Li/GaSb(110) Schottky junction by ML-DFT (r2SCAN) => interfacial energy γ -2.7 J/m^2
YPt₃/AlGaSb₂(001) Schottky junction by ML-DFT (r2SCAN) => interfacial energy γ -0.1 J/m^2
Er/InGaAs₂(110) Schottky junction by ML-DFT (r2SCAN) => interfacial energy γ -3.5 J/m^2
WN on AlN(000-1) by ML-DFT (r2SCAN) => interfacial energy γ -0.1 J/m^2
ScPd/InGaAs₂(110) Schottky junction by ML-DFT (r2SCAN) => interfacial energy γ -0.1 J/m^2
Pt₂Si/4H-SiC(0001̄) Schottky junction by ML-DFT (r2SCAN) => interfacial energy γ 1.3 J/m^2
Mo₂N/ZnO(101̄0) Schottky junction by ML-DFT (r2SCAN) => interfacial energy γ 1.1 J/m^2
Pd₂Ge/Si(111) Schottky junction by ML-DFT (r2SCAN) => interfacial energy γ 0.3 J/m^2
TiNi₃/Ge(001) Schottky junction by ML-DFT (r2SCAN) => interfacial energy γ 1.0 J/m^2
Rh2Ge on c-BN(110) by ML-DFT (r2SCAN) => interfacial energy γ 3.8 J/m^2
EuSi₂/AlN(0001) Schottky junction by ML-DFT (r2SCAN) => interfacial energy γ 1.6 J/m^2
Ir₂Si/β-Ga₂O₃(2̄01) Schottky junction by ML-DFT (r2SCAN) => interfacial energy γ 0.9 J/m^2
VCoSi/ZnO(0001̄) Schottky junction by ML-DFT (r2SCAN) => interfacial energy γ 0.5 J/m^2
YNi₃/BAs(001) Schottky junction by ML-DFT (r2SCAN) => interfacial energy γ 0.1 J/m^2
NiSi/AlSb(001) Schottky junction by ML-DFT (r2SCAN) => interfacial energy γ 1.1 J/m^2
Ru₂Si/Cd₂SeTe(001) Schottky junction by ML-DFT (r2SCAN) => interfacial energy γ 1.3 J/m^2
Rh₂P/AlN(0001) Schottky junction by ML-DFT (r2SCAN) => interfacial energy γ 2.4 J/m^2
Ru₂Si/BeTe(001) Schottky junction by ML-DFT (r2SCAN) => interfacial energy γ 1.4 J/m^2
Ti₂Pd₃/β-Ga₂O₃(100) Schottky junction by ML-DFT (r2SCAN) => interfacial energy γ -1.7 J/m^2
Ta₂Si/Ga₂AsP(110) Schottky junction by ML-DFT (r2SCAN) => interfacial energy γ 1.3 J/m^2
ScNi₂/c-BN(110) Schottky junction by ML-DFT (r2SCAN) => interfacial energy γ 3.1 J/m^2
LaCu₂/ZnS(110) Schottky junction by ML-DFT (r2SCAN) => interfacial energy γ -1.7 J/m^2
ErAs/β-Ga₂O₃(100) Schottky junction by ML-DFT (r2SCAN) => interfacial energy γ -2.4 J/m^2
Pd₃P/Ga₂AsP(001) Schottky junction by ML-DFT (r2SCAN) => interfacial energy γ 0.7 J/m^2
Fe/AlGaAs₂(110) Schottky junction by ML-DFT (r2SCAN) => interfacial energy γ 3.6 J/m^2
Hf3Ge2 on Si(110), with segregated Sr by ML-DFT (r2SCAN) => interfacial energy γ 0.6 J/m^2
TiH₂/CdS(101̄0) Schottky junction by ML-DFT (r2SCAN) => interfacial energy γ 0.2 J/m^2
GdB6 on CdTe(110) by ML-DFT (r2SCAN) => interfacial energy γ 0.8 J/m^2
TiB₂/Ge(110) Schottky junction by ML-DFT (r2SCAN) => interfacial energy γ 2.1 J/m^2
Cr3Si on AlSb(110) by ML-DFT (r2SCAN) => interfacial energy γ 2.0 J/m^2
HfNi2Ga on GaN(10-10) by ML-DFT (r2SCAN) => interfacial energy γ 0.7 J/m^2
LaIr₂/InP(001) Schottky junction by ML-DFT (r2SCAN) => interfacial energy γ -0.1 J/m^2